- trigonal Ca40As4Pt15Au5 (space group P-3m1): ML-r²SCAN states at Fermi level 0.367 per eV per atom
- orthorhombic MgNiRuSn (space group Pmmm): ML-r²SCAN interband ε2 (0.75 eV) 34.7
- Sc2MgAl3 (space group C2/c): ML-r²SCAN mean interband ε2 from 800 to 2500 nm 38.1
- Zr2PtPd (space group P-1): ML-r²SCAN reflectance (dip in reflectance) 41.5 %